Surrogate-model predictions

Crystal  Symmetry  System  Functional  Result
GaAs  F-43m  vacancy-assisted Ta on Ga sites (with V_Ga) in the -1 charge state, zinc-blende  estimated r2SCAN  migration barrier 2.01 eV
wurtzite AlN  -  interstitial Si atoms in charge state +2  ML-estimated r2SCAN  migration energy 1.35 eV
HfO2  -  N_O–V_O complex carrying total charge -1, polar orthorhombic  estimated r2SCAN  migration enthalpy 2.86 eV
4H-SiC  -  As on C moving with a neighbouring V_C in the +2 charge state  ML-predicted r2SCAN  migration barrier 5.61 eV
Si  -  C on the Si site paired with a Si vacancy with charge 0, diamond-cubic  ML-estimated HSE06  activation energy for migration 2.72 eV
bcc Ta  -  C_Ta + V_Ta complex  ML-r2SCAN  migration barrier 1.35 eV
YF3  Pnma  mobile interstitial As carrying total charge -1, orthorhombic  ML-HSE06  migration barrier 0.59 eV
zinc-blende ZnTe  -  interstitial Mo atom carrying total charge +2  estimated HSE06  migration barrier 1.17 eV
BN  P63/mmc  Ru interstitial in charge state 0, hexagonal  estimated r2SCAN  rate-limiting migration barrier 0.41 eV
Cu2O  -  Br_i with charge +1, cuprite  surrogate HSE06  migration barrier 0.43 eV
hafnon, HfSiO4  -  Ag interstitial in the +2 charge state  ML-predicted r2SCAN  hopping barrier for long-range diffusion 0.29 eV
GaSb  F-43m  Hf migration by the interstitial mechanism, zinc-blende, charge +2  surrogate r2SCAN  diffusion barrier 1.42 eV
YOF  -  Si(i), q = +2, rhombohedral  ML-estimated r2SCAN  migration energy 1.63 eV
SrTiO3  -  diffusing Zr interstitials carrying total charge +2, tetragonal  surrogate r2SCAN  long-range migration barrier 1.83 eV
WSe2  -  interstitially diffusing Au, q = +1, bulk 2H  ML-predicted r2SCAN  rate-limiting migration barrier 0.73 eV
La2O3  P-3m1  Ta_La with a neighbouring V_La in charge state -1, hexagonal  estimated HSE06  rate-limiting migration barrier 1.87 eV
GaN  -  Ti_int [0], wurtzite  ML-estimated r2SCAN  activation energy for migration 1.79 eV
Sc2O3  -  C interstitial in charge state 0, bixbyite  ML-predicted r2SCAN  long-range migration barrier 2.34 eV
α-Al2O3  -  Fe_Al-V_Al pair in the +2 charge state  ML-estimated r2SCAN  activation energy for migration 3.05 eV
ZnS  -  interstitially diffusing Cl in charge state +3, zinc-blende  ML-predicted r2SCAN  migration barrier 1.38 eV
BeO  -  Cr(i) in charge state +2, wurtzite  estimated r2SCAN  migration enthalpy 1.66 eV
rock-salt TiN  -  La_N–V_N complex  ML-estimated r2SCAN  migration barrier 4.21 eV
GaP  F-43m  Ca_Ga-V_Ga pair [-4], zinc-blende  surrogate HSE06  migration barrier 2.24 eV
SiO2  -  Br_int with charge -1, α-quartz  estimated HSE06  energy barrier for diffusion (excluding formation) 0.23 eV